Calculated results with some random noise added

formula, symmetry, system, theory, stabilization energy of the pair in Zr_Hf(0) + v_O(-1) → Zr_Hf–v_O(-1) [eV]
o-HfO2, Pca21, Zr_Hf-V_O complex, approximate HSE06, 0.4